# Predictions of a model fitted to DFT for possibly hypothetical materials (not first-principles results)

Formula & Space group & Theory & Drude plasma frequency [eV] \\
\hline
monoclinic In2Au5Cu5 & C2/m & ML-r²SCAN & 7.18 \\